# Approximate values from a learned model for possibly hypothetical materials

Q: What does ML-HSE06 give for Ag2CeRb2Se4 (C2/m)?
A: The estimated VBM–CBM gap is 1.19 eV.

Task: estimate the ML-HSE06 result for GaCs4SbTe5 (R-3m).
Answer: estimated VBM–CBM gap 1.79 eV

Task: estimate the ML-HSE06 result for Ca2MnB2O6 (C2/m).
Answer: estimated VBM–CBM gap 4.77 eV

Q: What does ML-HSE06 give for ZnHPTeO6 (Cmcm)?
A: The estimated VBM–CBM gap is 4.94 eV.

Q: What does ML-HSE06 give for Ir3O5B (P2/m)?
A: The estimated VBM–CBM gap is 0.10 eV.

Q: What does ML-HSE06 give for Hf12V8As5C9N6 (P63/mmc)?
A: The estimated VBM–CBM gap is 0.00 eV.

Task: estimate the ML-HSE06 result for Ge6W8Mo3As6Te5Se2S15 (P3).
Answer: estimated VBM–CBM gap 0.88 eV

Q: What does ML-HSE06 give for Ga2PdRhLa (P21/m)?
A: The estimated VBM–CBM gap is 0.00 eV.